# ML estimates for materials that may not exist

Calculations on RbBaRhF6 (rubidium barium rhodium fluoride) in F-43m with ML-G0W0 with spin-orbit coupling yield a predicted bandgap of 6.1 eV. With ML-HSE06, we obtain for B3C2N5 in P3m1 a predicted bandgap of 1.5 eV. With ML-HSE06, we obtain for KTlTa2O6 (potassium thallium tantalum oxide) in Fm-3m a predicted bandgap of 2.5 eV. Calculations on Cu2Si4O9 in P21/c with ML-HSEsol yield a predicted bandgap of 3.9 eV. Calculations on NiSn2Te3 (nickel tin telluride) in Cm with ML-HSE06 yield a predicted bandgap of 0.0 eV. Calculations on Ag6GeHg3Se12Zr2 in Pmn2_1 with ML-HSE06 yield a predicted bandgap of 1.2 eV. Calculations on K2Cu2USe4 (potassium copper uranium selenide) in C2/m with ML-HSE06 yield a predicted bandgap of 1.7 eV. With ML-HSE06, we obtain for Fe12Ge8Os2Pd5Pt3 in F-43m a predicted bandgap of 0.0 eV. Calculations on Sc4Co3Ru intermetallic in I4_1/amd with ML-HSE06 yield a predicted bandgap of 0.0 eV. With ML-HSE06, we obtain for Sr3NiHg2O9 (strontium nickel mercury oxide) in P-3c1 a predicted bandgap of 0.0 eV. With ML-HSE06, we obtain for HgCdSnS4 in Imma a predicted bandgap of 1.1 eV. With ML-HSE06, we obtain for Rb2Na2HfZrF12 in P-31c a predicted bandgap of 8.9 eV.